These calculated values have been blurred a little, so none is exact.

The approximate r2SCAN data give the association energy (Be$_{Ga}^{0}$ + Li$_{i}^{+}$ → (Be$_{Ga}$-Li$_{i}$)$^{+}$, positive means attraction) for Be$_{Ga}$–Li$_{i}$ in β-Ga$_{2}$O$_{3}$ as 0.43 eV.
The approximate r2SCAN number for the E$_{seg}$ (from bulk Ge) of the Si$_{0.5}$Ge$_{0.5}$/Ge(001) heterojunction with an interfacial Ge or Si atom replaced by Zn (0.78×10¹⁴ cm⁻²) (remark: the alloy is an ordered stand-in) is 0.1 eV.
When F$_{O}$–v$_{O}$ in ordered Hf$_{0.5}$Zr$_{0.5}$O$_{2}$ (Pc, monoclinic, alloy in an ordered configuration) is treated with approximate HSE06, the metastable E$_{CBM}$ - E(0/−) is about 0.1 eV.
In the case of the interface between amorphous Ga$_{0.5}$Mg$_{0.5}$O$_{0.91}$N$_{0.23}$ and 4H-SiC (remark: a learned potential made the glass), the ΔE$_{v}$ (barrier for holes) from approximate r2SCAN with hybrid band edges is about 1.92 eV.
Next is P$_{N}$–N$_{i}$ in hexagonal GaN, where approximate HSE06 puts the metastable E$_{CBM}$ - E(2+/+) at 1.8 eV.
What does approximate HSE06 give for the energy of partitioning from GaN into In$_{0.25}$Ga$_{0.75}$N of Cu as an interstitial at the interface of In0.25Ga0.75N on GaN(0001) (2.85×10¹⁴ per cm²)? -0.40 eV.
Turning to a LaOCl/SiH van der Waals heterostructure, the approximate r2SCAN+rVV10 with HSE06 band edges E$_{c}$(LaOCl) - E$_{c}$(SiH) amounts to 0.8 eV.
Our approximate r2SCAN estimate of the E(0/2−) - E$_{VBM}$ for C$_{As}$–v$_{As}$ in zinc-blende GaAs is about 0.11 eV.
We report the approximate r2SCAN segregation energy from bulk GaAs for the In$_{0.25}$Ga$_{0.75}$As/GaAs(001) heterojunction with an interfacial P_As defect (0.78×10¹⁴ cm⁻²) as about -0.07 eV.
The entry for La$_{Al}$–Ti$_{Al}$ in alpha-Al$_{2}$O$_{3}$ (R$\bar{3}$c, rhombohedral) records the approximate r2SCAN E(0/−) - E$_{VBM}$ as 5.45 eV.
As for Be hopping between interstitial positions in ZnTe (F$\bar{4}$3m, cubic, zinc-blende, doubly positive), the barrier to long-range migration in three dimensions with approximate HSE06 comes out at about 1.04 eV.
With exchange and correlation described by approximate r2SCAN+rVV10, the unrelaxed work of separation W$_{sep}$ for monolayer HfS$_{2}$/Sb(0001) is about 0.1 J/m2.
Our approximate r2SCAN estimate of the association energy (Fe$_{Ga}^{0}$ + Li$_{Ga}^{0}$ → (Fe$_{Ga}$-Li$_{Ga}$)$^{0}$, positive means attraction) for Fe$_{Ga}$–Li$_{Ga}$ in wurtzite GaN is 1.08 eV.
For monolayer WSi$_{2}$N$_{4}$/Cu(110) (remark: this method failed a lab check: a barrier's change between two contacts, against spectra), we find the approximate r2SCAN+rVV10 with HSE06 band edges p-SBH to be about 1.72 eV.
